| Formula | Symmetry | Theory | Interband imaginary permittivity ε″ at 0.75 eV |
|---|---|---|---|
| La5N4F | Immm, #71 | ML-r²SCAN | 5.6 |
| Ga7Cu5Rh | Imm2, #44 | ML-r²SCAN | 74 |
| Mg5Ca4 | P63/mmc, #194 | ML-r²SCAN | 58 |
| Ba3Zn4 | Cmcm | ML-r²SCAN | 48.4 |
| Ir3Sn4Cu12Ga3Sr2 | P3, #143 | ML-r²SCAN | 50.4 |
| ordered LaGa0.5Al1.5 | R-3m, #166 | ML-r²SCAN | 49.2 |
| TiCrPt2O6 | P2/m, #10 | ML-r2SCAN+U | 4.48 |
| AlSr2Ge | P21/m, #11 | ML-r²SCAN | 6.4 |